| crystal | functional | volumetric mass density [g/cm³] |
|---|---|---|
| amorphous As24Ge22S46Se8 | an ML model of a learned potential | 3.23 |
| amorphous Si51Al27Ta22 oxynitride with 29% N | an ML model of a learned potential | 4.01 |
| melt-quenched amorphous Te-Sb-Ga (24 at.% Sb and 18 at.% Ga, balance Te) | an ML model of a learned potential | 5.64 |
| melt-quenched amorphous S-Ge-Si-Sb (23 at.% Ge, 10 at.% Si and 6 at.% Sb, balance S) | an ML model of a learned potential | 2.76 |
| amorphous As17Ge14Si7Te62 | an ML model of a learned potential | 5.07 |
| amorphous Sc82Si15Ta3 oxynitride with 29% N | an ML model of a learned potential | 3.97 |
| amorphous Sr54Si41Ta5 oxynitride with 30% N | an ML model of a learned potential | 4.10 |
| amorphous La60Si40 oxynitride with 28% N | an ML model of a learned potential | 5.18 |
| melt-quenched amorphous Te-As-Se (38 at.% As and 19 at.% Se, balance Te) | an ML model of a learned potential | 5.08 |
| melt-quenched amorphous yttrium aluminum lanthanum silicon oxide (Y$_{0.47}$Al$_{0.26}$La$_{0.24}$Si$_{0.03}$O$_{1.515}$) | an ML model of a learned potential | 4.86 |
| amorphous Ga70La23Mg7 oxide | an ML model of a learned potential | 4.75 |
| amorphous Si88Sc7Ta5 oxide | an ML model of a learned potential | 2.49 |
| melt-quenched amorphous Sr$_{24.1}$Te$_{19.8}$O$_{40.9}$N$_{15.1}$ | an ML model of a learned potential | 4.47 |
| melt-quenched amorphous titanium lanthanum silicon oxide (Ti$_{0.41}$La$_{0.41}$Si$_{0.18}$O$_{1.795}$) | an ML model of a learned potential | 4.94 |
| melt-quenched amorphous As-S-Se-Ga (31 at.% S, 9 at.% Se and 7 at.% Ga, balance As) | an ML model of a learned potential | 3.84 |
| melt-quenched amorphous Sc$_{19.8}$Al$_{18.9}$Ta$_{1.6}$O$_{54.9}$N$_{4.8}$ | an ML model of a learned potential | 3.74 |